Estimated by a model fitted to DFT

At the estimated r2SCAN+rVV10 level, Pt(001) bonded to Ta2O5(100) (remark: this method failed a lab check: a work of adhesion's change between two substrates) shows a work of separation W_sep of 1.18 J m⁻².
At the estimated r2SCAN+rVV10 level, Al(001) bonded to NbB(010) (remark: this method has passed no lab check, and failed one on pairs that react) shows a work of separation W_sep of 3.47 J m⁻².
At the estimated r2SCAN+rVV10 level, the I4/mmm NbPd3(112)/I4/m Ti5Te4(100) interface shows a work of separation W_sep of 1.51 J m⁻².
At the estimated r2SCAN+rVV10 level, P63/mmc Ti(10-10) on I-4 BAsO4(100) (remark: this method failed a lab check: work of separation) shows a work of separation W_sep of 4.08 J m⁻².